Calculated results with some random noise added

alpha-Al2O3 (R-3c), Ga on Al's site next to La on Al's site | approximate HSE06 | charge-state transition level (1+/0) referenced to the VBM: 0.59 eV